ML-DFT (r2SCAN) gives SnInCa4 (space group P2/c, No. 13) an interband ε2 (0.75 eV) of 21.9.

ML-DFT (r2SCAN) gives Be2Rh (space group I4/mmm, No. 139) an interband ε2 (0.75 eV) of 12.8.

ML-DFT (r2SCAN) predicts that AlPt4Y (space group F-43m, No. 216) has an interband ε2 (0.75 eV) of 47.3.

ML-r2SCAN+rVV10 gives Pt7Bi7SnAgSr4 (space group P-6m2, No. 187) an interband ε2 (0.75 eV) of 41.3.

ML-DFT (r2SCAN) gives BiAgAu4 (space group F-43m, No. 216) an interband ε2 (0.75 eV) of 58.

ML-DFT (r2SCAN) gives Ru2TbGe2 (space group I4/mmm, No. 139) an interband ε2 (0.75 eV) of 25.3.

ML-DFT (r2SCAN) predicts that ordered Zr2.5Ti2.5Si2NiP (space group Cmce, No. 64) has an interband ε2 (0.75 eV) of 41.7.

ML-DFT (r2SCAN) gives Pt3Pd8Mg2 (space group P-1, No. 2) an interband ε2 (0.75 eV) of 79.